CaLaAgSeS2 (P21/c), temperature: 300; ML-r2SCAN; κL (avg., isotopically pure, 300 K, r2SCAN-BTE): 1.2 W m⁻¹ K⁻¹
Ce₂TlCs₃S₆ (C2/m, monoclinic), T/K = 300; ML-r2SCAN+rVV10; isotopically pure lattice thermal conductivity: 1.0 W m⁻¹ K⁻¹
TiMgSb₂O₈ (Cmm2, orthorhombic), T/K = 300; ML-r2SCAN; isotopically pure lattice thermal conductivity: 18 W m⁻¹ K⁻¹
Cs2S (Pnma), at 300 K; ML-r2SCAN+rVV10; isotopically pure lattice thermal conductivity: 0.5 W m⁻¹ K⁻¹
CoAs₂O₆ (P3̄1m, trigonal); ML-r2SCAN; κL (avg., isotopically pure, 300 K, r2SCAN-BTE): 20 W m⁻¹ K⁻¹
Lu₂ZnTe₂Se₂ (P1̄, triclinic), T/K = 300; ML-r2SCAN+rVV10; isotopically pure lattice thermal conductivity: 3.0 W m⁻¹ K⁻¹
Cd₂Ge₃O₈ (C2/m, monoclinic); ML-r2SCAN; κL (avg., isotopically pure, 300 K, r2SCAN-BTE): 8 W m⁻¹ K⁻¹
Ag₃Fe₂₂Li₃Te₁₈S₁₈ (C2/m, monoclinic), T/K = 300; ML-r2SCAN; isotopically pure lattice thermal conductivity: 1.0 W m⁻¹ K⁻¹
SnV2O6 (P-1), at 300 K; ML-r2SCAN+U; isotopically pure lattice thermal conductivity: 9 W m⁻¹ K⁻¹
ZnCdGe₂As₄ (I4̄, tetragonal); ML-r2SCAN+rVV10; κL (avg., isotopically pure, 300 K, r2SCAN-BTE): 10 W m⁻¹ K⁻¹
RbAsS₂ (C2/c, monoclinic), T/K = 300; ML-r2SCAN; isotopically pure lattice thermal conductivity: 0.7 W m⁻¹ K⁻¹
NbVCdO4 (C2221), at 300 K; ML-r2SCAN; isotopically pure lattice thermal conductivity: 6 W m⁻¹ K⁻¹
Sc₂TeS₂ (Immm, orthorhombic); ML-r2SCAN; κL (avg., isotopically pure, 300 K, r2SCAN-BTE): 6 W m⁻¹ K⁻¹
Mg3SeS2 (Cmcm), at 300 K; ML-r2SCAN+rVV10; isotopically pure lattice thermal conductivity: 5 W m⁻¹ K⁻¹
Ga₃In₂Cs₃As₂N₄ (P1̄, triclinic), temperature: 300; ML-r2SCAN+rVV10; κL (avg., isotopically pure, 300 K, r2SCAN-BTE): 2.5 W m⁻¹ K⁻¹
LiK₂PO₄ (Cmc2₁, orthorhombic), T/K = 300; ML-r2SCAN; isotopically pure lattice thermal conductivity: 1.3 W m⁻¹ K⁻¹